## topaz-type Al₂GeO₄F₂, Inᵢ, in the growth regime where the defect forms most readily
ML-r2SCAN with HSE06 band edges results
remark: further charges may be stable
formation energy (EF = Eg/2): 4.28 eV

## GaAlLi₂Te₂Se₂ in #4, F_Se, in the growth regime where the defect forms most readily
ML-r2SCAN with HSE06 band edges results
remark: further charges may be stable
formation energy (EF = Eg/2): 1.82 eV

## strontium iridium oxide SrIrO₃ in #63, Ir_Sr + Sr_Ir antisite pair, charge: 0
ML-r²SCAN results
E_f (close antisite pair): 4.88 eV

## Al in #139, isolated S solute atom
ML-r²SCAN results
enthalpy of solution from the pure element: 0.67 eV